LaNiGa (space group Pnma)
functional: ML-r²SCAN
phonon-limited resistivity at 300 K: 111 μΩ cm